an ML model of the study of adsorption in HSE06 (starting from r²SCAN's structures) predicts that a (110)-oriented La2YCoSn surface (No. 123) has a DFT-HSE06 adsorption energy of atomic chlorine of -2.82 eV.

ML-RPBE predicts that the (110) surface of CaCuSi2 (Cmcm) has an OH adsorption energy (RPBE) of -1.24 eV.

ML-RPBE predicts that a (112)-oriented ZrFe6Ge6 surface (No. 71) has a RPBE adsorption energy of C of 2.08 eV.

ML-BEEF-vdW, on RPBE's structures predicts that a (0001)-oriented Mg6Y2H surface (No. 166) has a N adsorption energy (BEEF-vdW) of -1.52 eV.

an ML model of the study of adsorption in HSE06+D4 (starting from r²SCAN's structures) gives the (20-1) surface of Ba2Nd3Te6 (C2/m) an energy of adsorption of NH3 from the D4-corrected HSE06 hybrid functional of -0.98 eV.

ML-RPBE predicts that a (001)-oriented Nb2O5 surface (No. 15) has a RPBE adsorption energy of H of 0.38 eV.

ML-r2SCAN meta-GGA predicts that a (100)-oriented Nb2Cr2RhNi surface (No. 38) has a r²SCAN adsorption energy of S of -3.23 eV.

ML-RPBE gives the (001) surface of Zr2MnCoSi2 (P21/m) a RPBE adsorption energy of C of 1.25 eV.

ML-r2SCAN meta-GGA predicts that a (11-20)-oriented InSi2NiGe surface (No. 187) has a r²SCAN adsorption energy of F of -1.32 eV.

an ML model of the study of adsorption in HSE06 (starting from r²SCAN's structures) predicts that a (10-14)-oriented In4Te2I surface (No. 166) has a DFT-HSE06 adsorption energy of atomic hydrogen of 0.35 eV.

an ML model of the study of adsorption in HSE06 (starting from r²SCAN's structures) gives a (111)-oriented FeRh7 surface (No. 225) an energy of adsorption of CO from the Heyd–Scuseria–Ernzerhof (HSE06) functional of -2.15 eV.

ML-r2SCAN meta-GGA gives a (010)-oriented Hg2ZnO2 surface (No. 5) a r²SCAN adsorption energy of H of -0.26 eV.